| crystal | space group | case | functional | formation energy [eV] |
|---|---|---|---|---|
| MnP$_{2}$O$_{7}$ | P6$_{3}$/mmc, #194 | neutral vacant O site, at the O-rich extreme | ML-DFT (r2SCAN) | 2.78 |
| BaAgInSe$_{3}$ | P2$_{1}$/m, #11 | neutral vacant Ba site, at the Ba-rich extreme | ML-r2SCAN+rVV10 | 5.95 |
| Ru$_{3}$Rh | P$\bar{3}$m1, #164 | neutral vacant Ru site, at the Ru-rich extreme | ML-DFT (r2SCAN) | 2.32 |
| Mg2Ga2O5 | Ima2 | neutral O vacancy, O-rich | ML-DFT (r2SCAN) | 4.63 |
| Mg$_{2}$Si | Fm$\bar{3}$m, #225 | neutral vacant Si site, at the Si-rich extreme | ML-DFT (r2SCAN) | 2.77 |
| Li₂Se₂SiSrTe₂ | No. 42 | neutral V_Se, Se-rich | ML-r2SCAN+rVV10 | 2.91 |
| Lu3Cu4Ga4 | Immm | neutral Lu vacancy, Lu-rich | ML-DFT (r2SCAN) | 3.42 |
| RaWO$_{3}$ | Pm$\bar{3}$m, #221 | neutral vacant O site, at the O-rich extreme | ML-DFT (r2SCAN) | 6.09 |
| BaTaVO$_{6}$ | P3, #143 | neutral vacant O site, at the O-rich extreme | ML-DFT (r2SCAN) | 3.74 |
| GdNb$_{15}$C$_{16}$ | Im$\bar{3}$m, #229 | neutral vacant C site, at the C-rich extreme | ML-DFT (r2SCAN) | -0.20 |
| Lu$_{6}$WO$_{12}$ | I$\bar{4}$, #82 | neutral vacant O site, at the O-rich extreme | ML-DFT (r2SCAN) | 5.79 |
| MgMnO$_{2}$ | Pna2$_{1}$, #33 | neutral vacant O site, at the O-rich extreme | ML-r2SCAN+rVV10 | 5.80 |
| W6O13 | R-3 | neutral O vacancy, O-rich | ML-DFT (r2SCAN) | 5.16 |
| Ca2GdO4 | Pbam | neutral Ca vacancy, Ca-rich | ML-DFT (r2SCAN) | 8.91 |
| DyCu₆O₈Cl | Fm3̄m, No. 225 | neutral O vacancy, O-rich | ML-DFT (r2SCAN) | 2.32 |
| Mg$_{2}$SnO$_{4}$ | Fd$\bar{3}$m, #227 | neutral vacant O site, at the O-rich extreme | ML-hybrid DFT (HSE06) | 4.00 |
| PbInCu$_{2}$ | R$\bar{3}$m, #166 | neutral vacant In site, at the In-rich extreme | ML-r2SCAN+rVV10 | 1.07 |
| F$_{5}$CaO$_{6}$ | C2/m, #12 | neutral vacant O site, at the O-rich extreme | ML-DFT (r2SCAN) | 0.39 |
| Sr$_{3}$HfO$_{5}$ | I4/mcm, #140 | neutral vacant O site, at the O-rich extreme | ML-DFT (r2SCAN) | 6.31 |
| La$_{2}$WN$_{3}$ | Immm, #71 | neutral vacant N site, at the N-rich extreme | ML-DFT (r2SCAN) | 2.49 |
| BeMg2Tl | Fm-3m | neutral Tl vacancy, Tl-rich | ML-DFT (r2SCAN) | 0.25 |
| Ca2B2Mo2P3O5 | Cmmm | neutral Ca vacancy, Ca-rich | ML-DFT (r2SCAN) | 5.63 |
| Al$_{3}$InGe$_{4}$N$_{8}$ | P6$_{3}$22, #182 | neutral vacant N site, at the N-rich extreme | ML-DFT (r2SCAN) | 2.93 |
| BaCaMgTe$_{3}$ | R3m, #160 | neutral vacant Mg site, at the Mg-rich extreme | ML-DFT (r2SCAN) | 3.61 |